Machine-learning estimates, not calculations

compound; space group; case; functional; result
monoclinic HfO2; P21/c, #14; K_{i}-Cr_{i} pair; estimated hybrid DFT (HSE06); binding energy (positive if they attract) (between neutral defects) 1.2 eV
4H-SiC; P63mc; Be on Si's site next to In on C's site; ML-estimated hybrid DFT (HSE06); binding energy (positive if they attract) (Fermi level at the valence band's top) 3.42 eV